Neural-network predictions for possibly hypothetical materials:

amorphous GeO2-doped SnO2 (6 mol% GeO2); ML-r²SCAN+rVV10 (remark: a learned potential made the glass); formation energy -1.72 eV atom⁻¹
Ag (111) grown on Ta3N5 (001); ML-r²SCAN+rVV10 (remark: this method failed a lab check); W_sep 1.25 J m-2
Pt(N) alloy at 750 K; ML-r2SCAN; grain boundary segregation free energy -0.34 eV
Ta3Sn/GaAs (001); ML-r2SCAN; specific interfacial energy 0.73 J m-2
SiO2 covered by PdZr; ML-r2SCAN (remark: a learned potential made the glass; this method failed a lab check); effective work function (EWF) 3.86 eV
copper telluride (Cu7Te) [Fm-3m, cubic], (111) surface; ML-r2SCAN; E_surf 0.79 J m-2
Tl2S3 [Pnma], at 300 K; ML-r2SCAN; phonon thermal conductivity of the isotopically pure crystal 0.50 W/m·K
Ni(Br) alloy at 550 K; ML-r2SCAN; grain boundary segregation free energy -1.27 eV